Machine-learning estimates, not calculations

Compound	Symmetry	Case	Theory	Neutral-state association energy [eV]
HfO2	Pca21	Si_Hf substitutional defect next to a single F interstitial	surrogate HSE06	0.88